Machine-learning estimates, not calculations

Crystal, Functional, Remark, Work of separation [J/m2]
hexagonal PtSn(10-11) on C11b TaNi2(112), ML-r²SCAN+rVV10, -, 3.79
cubic ScSb(100) on cubic BaS(100), ML-r²SCAN+rVV10, this method failed a lab check: work of separation, 0.45
Fm-3m NiSi2(110) on P4/mmm TiAl(110), ML-r²SCAN+rVV10, -, 3
Fm-3m Ir(100) on P-62m SrP(10-10), ML-r²SCAN+rVV10, this method failed a lab check: work of separation, 3.31
cubic HfPdSn(100) on rhombohedral NaRhO2(10-14), ML-r²SCAN+rVV10, -, 1.86
orthorhombic V3B4(001) on hexagonal YCuO2(11-20), ML-r²SCAN+rVV10, this method failed a lab check: work of separation, 2.44
orthorhombic CsPbBr3(010) on trigonal SrZn2As2(10-11), ML-r²SCAN+rVV10, -, 0.55
Pnma Pt3Ge2(101) on Pnma Cd2GeAs4(001), ML-r²SCAN+rVV10, this method failed a lab check: work of separation, 1.23
Fm-3m Au(100) on F-43m GaP(110), ML-r²SCAN+rVV10, this method failed a lab check: work of separation, 1.52
tetragonal ZrSiSe(001) on orthorhombic CaTiO3(010), ML-r²SCAN+rVV10, this method failed a lab check: work of separation, 0.47
Pm-3m HfIr3(111) on P63/mmc Os(0001), ML-r²SCAN+rVV10, -, 6.51
OsO2(101)–Y(0001) interface, ML-r²SCAN+rVV10, "this method has passed no lab check, and failed one on pairs that react", 4.68
B2 PrCd(100) on cubic YSb(100), ML-r²SCAN+rVV10, -, 1.41
cubic TaN(100) on orthorhombic CrSBr(001), ML-r²SCAN+rVV10, this method failed a lab check: work of separation, 0.54
rhombohedral Bi(0001) on tetragonal Bi2O2Te(101), ML-r²SCAN+rVV10, this method failed a lab check: work of separation, 0.35
MAX-phase Zr2InN(0001) on orthorhombic NdBO3(011), ML-r²SCAN+rVV10, this method failed a lab check: work of separation, 1.64
cubic TiRu(110) on CsCl-type HoRh(111), ML-r²SCAN+rVV10, -, 3.66
D019 Ti3Al(10-10) on hexagonal SrAgP(10-12), ML-r²SCAN+rVV10, this method failed a lab check: work of separation, 2.57
hexagonal Zr5Si3(0001) on tetragonal TeO2(100), ML-r²SCAN+rVV10, this method failed a lab check: work of separation, 4.14
orthorhombic Cu3Sn(100) on face-centered cubic Pt(100), ML-r²SCAN+rVV10, -, 3.82
InSe(0001) [P63/mmc] on orthorhombic Cs2S3(110), ML-r²SCAN+rVV10, -, 0.21
tetragonal TiAl3(101) on cubic V3Si(100), ML-r²SCAN+rVV10, -, 3.95
Cmcm Fe3Al2Si4(010) on Im-3m Na(110), ML-r²SCAN+rVV10, -, 1.34
P63/mmc Nb2GaC(0001) on Cmcm LaRh(010), ML-r²SCAN+rVV10, -, 2.79